A fitted model's guesses for possibly hypothetical materials (not simulated directly):

YRh<sub>5</sub>Si<sub>2</sub> (yttrium rhodium silicide) [Immm, no. 71], (121) slab
functional: ML-r2SCAN
work function: 4.5 eV

Pb(111) coating on VN(110)
functional: ML-r2SCAN+rVV10
remark: this method failed a lab check
interfacial work of separation: 1.5 J/m2

LaAl<sub>0.5</sub>Ga<sub>0.5</sub>O<sub>3</sub>/BaZrO<sub>3</sub>, pseudomorphic on KTaO<sub>3</sub>(001)
functional: an ML model of a dielectric-dependent hybrid with spin–orbit coupling
remark: this method failed a lab check
barrier height for electrons going from LaAl<sub>0.5</sub>Ga<sub>0.5</sub>O<sub>3</sub> to BaZrO<sub>3</sub>: -0.6 eV

P4/nmm BaHfN2(001) on I41/a SrMoO4(001)
functional: ML-r2SCAN+rVV10 with HSE06 band edges
barrier height for holes going from BaHfN<sub>2</sub> to SrMoO<sub>4</sub>: 4.2 eV